ML estimates.

cubic Ga6FeY2 (Fm-3m, #225); ML-DFT-r2SCAN; shear modulus: 41 GPa
HfO2(001) [P4_2/nmc] with a Nd(0001) [P6_3/mmc] overlayer; ML-r²SCAN+rVV10 with HSE06 band edges (remark: this method failed a lab check; 4f levels left out); electron barrier: 1.2 eV
trigonal Hf5Tl4O12 (P-3, #147), (10-10) surface; ML-r²SCAN+rVV10; ionization potential: 5.3 eV
cubic TaScBa2O6 (Fm-3m, #225), F-on-O substitution; ML-DFT-HSE06 (remark: further charges may be stable); transition level above valence band (+1/0): 4.6 eV
monoclinic Ti3La4O12 (P2_1/c, #14); ML-DFT-r2SCAN; bulk modulus: 140 GPa
amorphous Si28Sb6Se66; ML-r²SCAN+D3 (remark: a learned potential made the glass); formation energy: -0.4 eV/atom
rhombohedral TiHgO3 (R-3, #148), neutral O vacancy, O-rich; ML-DFT-r2SCAN; defect formation energy: 2.7 eV
tetragonal TiBaF4 (I4/mcm, #140); ML-r²SCAN+U; mean electron mass: 1.4 electron masses
tetragonal BeZn3Se4 (I-42m, #121), Li-on-Zn substitution, in the growth that favours it most; ML-r²SCAN with HSE06 band edges (remark: further charges may be stable); formation energy with Fermi level in mid gap: -0.3 eV
C20H30N8O8 (P1); ML-r²SCAN+rVV10; energy of formation: -0.3 eV per atom
β-(AlxGa1−x)2O3 (x = 0.625)/β-(AlxGa1−x)2O3 (x = 0.25) heterojunction, strained to β-Al1.25In0.25Ga0.5O3 (010); an ML model of a dielectric-dependent hybrid + SOC (remark: this method failed a lab check); electron barrier from the first layer into the second: -0.8 eV
ZrSiSe–1L SnS2 interface; ML-r²SCAN+rVV10 with HSE06 band edges (remark: this method failed a lab check); electron barrier: 0.3 eV
cubic Cu3La3Sb4 (I-43d, #220); ML-evGW0; estimated band gap: 0.6 eV
orthorhombic InZn2CsTe4 (C222_1, #20); ML-DFT-r2SCAN; electronic permittivity by r2SCAN: 6.8
trigonal W2Fe9AlY6 (P-3m1, #164), (10-12) surface; ML-DFT-r2SCAN; surface energy: 1.7 J/m²
orthorhombic LuSeBr (I2_12_12_1, #24); ML-r²SCAN+rVV10; hole mass: 0.8 m_e
monoclinic VTi2P5O18 (C2/m, #12); ML-r²SCAN+U; energy of formation: -2.7 eV per atom
monoclinic LiGaN4H8 (P2_1, #4); ML-DFT-r2SCAN; bulk modulus: 17 GPa
orthorhombic Au2SrGeSe4 (C222_1, #20); ML-DD-RSH-CAM with spin-orbit coupling; estimated band gap: 1.4 eV
a-La0.5Zr0.5O1.23N0.347; ML-r²SCAN+rVV10 (remark: a learned potential made the glass); Young's modulus: 99 GPa
GaPO4(10-10) [P3_121]/SnS(100) [Pnma], coincidence cell 2; ML-r²SCAN+rVV10 with HSE06 band edges; valence offset (film less substrate): -5.4 eV
amorphous 69.5Ta2O5–30.5GeO2 (mol%); ML-DFT-r2SCAN (remark: a learned potential made the glass); static dielectric constant: 16
cubic Sc2O3 (Ia-3, #206), Zr-on-Sc substitution; ML-r²SCAN with HSE06 band edges (remark: further charges may be stable); transition level above valence band (+1/0): 5.0 eV
Ni12AsSn3S2 (P-1); ML-DFT-PBEsol; bulk modulus: 151 GPa
orthorhombic Rb2Te2 (Pbam, #55), (201) surface; ML-r²SCAN+rVV10; surface energy: 0.3 J/m²
TaMoN(001) [P4/nmm] covered by MgO(100) [Fm-3m]; ML-r²SCAN+rVV10 (remark: this method failed a lab check); work of separation: 1.6 J/m²
LaC2/InP(110) stack; ML-DFT-r2SCAN; interface energy: -0.5 J/m²
Sr2CuWO6 (I4/m), (112) surface, from the bulk band edges; ML-DFT-HSE06; ionization potential: 7.2 eV
rhombohedral Co2RaNa4Se6 (R-3m, #166); ML-r²SCAN+rVV10; estimated band gap: 0.4 eV
MgTiZn3Ni14Hg3 (P-3); ML-DFT-r2SCAN; plasma frequency: 3.3 eV
Sc2Ta3Hg2C4 (P-3m1), (0001) surface; an ML model of the study of adsorption in HSE06 (starting from r²SCAN's structures); adsorption energy of O by HSE06: 1.9 eV
PbZrxGe1−xO3 (x = 0.25)/PbZrO3 heterojunction, strained to SrHfO3 (001); an ML model of a dielectric-dependent hybrid + SOC (remark: this method failed a lab check); electron barrier from the first layer into the second: 0.7 eV